Rough figures, taken from calculations and perturbed at random

| crystal | space group | case | theory | remark | result |
|---|---|---|---|---|---|
| monoclinic HfO2 | - | La at a site normally held by Hf in the first coordination shell of C occupying one O site | approximate HSE06 | the host may rearrange around C_O–La_Hf(+5); C_O–La_Hf(+5) may not be converged; the host may rearrange around C_O(+6); C_O(+6) may not be converged; the host may rearrange around La_Hf(+2) | binding energy evaluated at the host's own trapped hole's level 1.26 eV |
| 4H-SiC | - | As_Si substitution next to Mg replacing a Si atom | approximate HSE06 | - | binding energy (positive if they attract) (between neutral defects) 3.26 eV |
| wurtzite GaN | P63mc | first-neighbour pair formed by the Li_Ga substitutional defect and the Be-on-Ga substitution | approximate HSE06 | - | ε(-2/-3) above the valence band maximum 2.19 eV |
| β-Ga2O3 | - | complex of a vacant O site and one Ti atom in place of a host Ga atom at nearest-neighbour separation | approximate HSE06 | - | ε(+1/0) − E_V 2.98 eV |
| Hf0.5Zr0.5O2 in hafnia's polar orthorhombic form, with Hf and Zr in alternate (001) planes | - | nearest-neighbor pair of tungsten in place of one hafnium atom and a scandium atom occupying a hafnium site | approximate HSE06 | - | binding energy (positive if they attract) (between neutral defects) 2.85 eV |
| α-Al2O3 | R-3c | C replacing an Al atom paired with a Ge_Al substitution | approximate HSE06 | C_Al–Ge_Al(-2) has rearranged away from the named sites; the host may rearrange around C_Al–Ge_Al(-2) | (0/-2) level measured from the valence band maximum 5.06 eV |